Estimates, from a fitted model

Columns: ML-estimated highest phonon frequency ω_max [meV]; ML-estimated mean atomic volume [Å³]; ML-estimated polycrystalline bulk modulus [GPa]; ML-estimated formation enthalpy [eV/atom]
Zr₂InSn: 27.0 21.9 98 -0.60
EuCd₀.₆Zn₁.₄P₂ (P3̄m1): 35.3 21.3 63 -0.8
CsFeO₂: 87.7 18.61 59 -1.8
GdCu₄: 29.6 15.34 100 -0.16
Cu2H3P11 (P21/c): 195 17.21 34.7 -0.05
Li₄HgSb₂: 41.5 20.7 32.7 -0.53
RbCe₁₀: 20.9 37.4 16.6 -0.02
ErP₃(BS₃)₄: 115 21.3 24.1 -0.65
ScCrAsP: 44.7 16.35 104 -1.0
Mg₂Mn₂Si₂SnO₁₀: 119 11.22 134 -2.7
Eu₂AlO₄F₀.₉₆H₀.₀₄: 95.7 12.84 134 -3.6
Ca₃AgGeH₁₂N₇: 353 10.27 41.8 -0.45
LiAlS₂: 57.8 19.69 50 -1.5
RbTa(SiO₃)₃: 145 14.64 78 -3.0
Sr₂CuTeS₆: 49.1 23.6 42.6 -1.0
Hg(TmTe₂)₂: 21.5 32.5 42.3 -1.1